Values estimated by a neural network.

| Crystal | Space group | Functional | Result |
|---|---|---|---|
| CrRe | Pm-3m, #221 | ML-r2SCAN | unscreened plasma frequency ωp from the r²SCAN functional 7.28 eV |
| BeZn8Cu2Mo2Pd | P-4m2, #115 | ML-r2SCAN | Drude plasma frequency 3.81 eV |
| Mg3Sn3IrRuPt | Pmmm, #47 | ML-r2SCAN | Drude plasma frequency 4.52 eV |
| Sr2AuZn | P2_1/m, #11 | ML-r2SCAN | Drude plasma frequency 3.82 eV |
| Mn3CSb | R-3m, #166 | ML-r2SCAN | Drude plasma frequency 1.99 eV |
| Nb4SnC2S | P-6m2, #187 | ML-r2SCAN | Drude plasma frequency 5.02 eV |
| Sc3C2Sb | P6_3/mmc, #194 | ML-r2SCAN | Drude plasma frequency 4.67 eV |
| SrNi5P3 | Cmcm, #63 | ML-r2SCAN+rVV10, from the Fermi surface | mean free-carrier plasma frequency ωpl 2.47 eV |
| Lu6Nb3Fe2C9 | Pm, #6 | ML-r2SCAN | Drude plasma frequency 1.69 eV |
| CePt2Au3 | Imm2, #44 | ML-r2SCAN | Drude plasma frequency 2.77 eV |
| SrHfTh3Co3Sb6 | R3m, #160 | ML-r2SCAN | Drude plasma frequency 1.79 eV |
| PuNpFe6S11 | Pnma, #62 | ML-r2SCAN | Drude plasma frequency 0.61 eV |
| Ba3Si2BiSe3F | P4/mmm, #123 | ML-r2SCAN+rVV10 | Drude plasma frequency 3.46 eV |
| Li2CdSb | Fm-3m | ML-r2SCAN | Drude plasma frequency 6.54 eV |
| Tl4Pt5 | R3 | ML-r2SCAN | Drude plasma frequency 2.84 eV |
| Hf2Nb5Tc | Pmm2, #25 | ML-r2SCAN | Drude plasma frequency 5.06 eV |
| Sc2PtC | R-3m | ML-r2SCAN | Drude plasma frequency 3.09 eV |
| CaZn4In3Pt8 | Fm-3m, #225 | ML-r2SCAN | Drude plasma frequency 6.05 eV |
| V3NiRu4 | I4/mmm, #139 | ML-r2SCAN | Drude plasma frequency 3.45 eV |
| Y11Er11In12Ge8 | Pm-3m, #221 | ML-r2SCAN | Drude plasma frequency 1.77 eV |
| Ba2Co4Sb3As | P-4m2, #115 | ML-r2SCAN | Drude plasma frequency 2.44 eV |
| ZnAs8PdPt6Rh6 | P-6m2, #187 | ML-r2SCAN | Drude plasma frequency 3.30 eV |
| YZr3N4 | Pm-3m, #221 | ML-r2SCAN | Drude plasma frequency 7.44 eV |
| Co4Pd3 | I4/mmm, #139 | ML-r2SCAN | Drude plasma frequency 6.33 eV |